Estimated by a model fitted to DFT

| Crystal | Symmetry | Case | Method | Result |
|---|---|---|---|---|
| monoclinic HfO2 | P21/c | Sr at a Hf site beside Ba substituting for Hf | ML-estimated HSE06 | binding energy (positive if they attract) (Ba_Hf(0) + Sr_Hf(0) → Ba_Hf–Sr_Hf(0)) 1.71 eV |
| 3C-SiC | - | interstitial Fe next to interstitial N | ML-predicted HSE06 | neutral-state association energy 2.1 eV |